Surrogate-model predictions

V2AlC(0001) [P63/mmc] on a CuI(100) [F-43m] substrate by ML-r²SCAN+rVV10 (remark: this method failed a lab check: work of separation) -> work per unit area to separate the interface into two free surfaces 2.06 J/m²
TiRe(100) [Pm-3m] on an AuI(001) [P42/ncm] substrate by ML-r²SCAN+rVV10 (remark: this method failed a lab check: work of separation) -> work per unit area to separate the interface into two free surfaces 1.5 J/m²
Pnma Nb2C(100) on Fm-3m BaTe(100) by ML-r²SCAN+rVV10 (remark: this method failed a lab check: work of separation) -> work per unit area to separate the interface into two free surfaces 1.58 J/m²
Zr3O(11-23) [R-3c] on a NbB2(0001) [P6/mmm] substrate by ML-r²SCAN+rVV10 -> work per unit area to separate the interface into two free surfaces 5.16 J/m²
SrSi6N8(110) [Imm2] on a NiPS3(001) [C2/m] substrate by ML-r²SCAN+rVV10 -> work per unit area to separate the interface into two free surfaces 0.36 J/m²
Zr2InN(0001) [P63/mmc] on an AuSn(10-10) [P63/mmc] substrate by ML-r²SCAN+rVV10 -> work per unit area to separate the interface into two free surfaces 3.04 J/m²
P63/mmc Mo2GaC(10-12) on P63/mmc Tl(0001) by ML-r²SCAN+rVV10 -> work per unit area to separate the interface into two free surfaces 1.69 J/m²
R-3c InF3(01-12) on R-3 CaPdF6(01-12) by ML-r²SCAN+rVV10 -> work per unit area to separate the interface into two free surfaces 1.22 J/m²
YSi(111) [Cmcm] on a KNdTe2(10-11) [R-3m] substrate by ML-r²SCAN+rVV10 (remark: this method failed a lab check: work of separation) -> work per unit area to separate the interface into two free surfaces 0.61 J/m²
P63/mmc AuSn(10-10) on C2/m Nb6C5(110) by ML-r²SCAN+rVV10 -> work per unit area to separate the interface into two free surfaces 2.42 J/m²
NaCl(100) [Fm-3m] on a Sr4P2O(001) [I4/mmm] substrate by ML-r²SCAN+rVV10 -> work per unit area to separate the interface into two free surfaces 0.4 J/m²
SiC2N4(100) [Pn-3m] on an YNiBi(110) [F-43m] substrate by ML-r²SCAN+rVV10 -> work per unit area to separate the interface into two free surfaces 1.11 J/m²